Estimates, from a fitted model

Columns: ML-estimated volume per atom [Å³]; ML-estimated room-temperature thermal conductivity [W/m·K]
Cd3LuS4 (Pm-3n) is 23.1, 2.95
ErInO3 is 13.82, 9.5
Ba2Cl2F2O7 is 15.77, 1.20
BaO8SrTl2V2 is 16.66, 1.21
Ti5Ni3 is 14.60, 5.3
MnPr2Se7SnSr2 is 26.7, 0.65
Mg6BaAl6Se16 is 24.2, 1.35
ClSr is 30.1, 25.7
As2K (P6/mmm, no. 191) is 30.5, 1.32
Li3GaO3 is 9.64, 6.2
BPd14Sc2 is 14.74, 40.8
LaRhSi is 21.4, 9.0
Cs2NiP2H6O8 is 13.28, 1.23
BCu2Ge9H4N2 is 16.42, 4.08
Cu3HoMg4O12 is 10.03, 3.87
AgPrSn is 25.0, 2.12
Ca4La2O7 is 15.41, 2.37
Ba3As3ClO10 is 17.23, 1.81
Ba2FeSbPO3 is 19.77, 1.78
Ni9Te4 is 15.14, 15.8
MoH4CBr2O4 is 14.12, 1.82
Zn0.98Fe0.02TeO3 is 14.57, 1.58
GeH2CCl2 is 18.78, 1.67
AsNiO5Y is 12.06, 3.91
AgH8O8Si2 is 9.73, 1.31
K6Cs3Tl4Cl21 is 30.4, 0.65
CsF5Zr is 17.58, 1.16
GaNa3Se3 is 25.5, 1.17
C4Cl2FeO4Zn2 is 17.80, 2.07
TeRu is 19.19, 17.1
Cu20Mn3Te13 is 20.1, 1.45
BiClCoH4O8P2 is 11.95, 1.33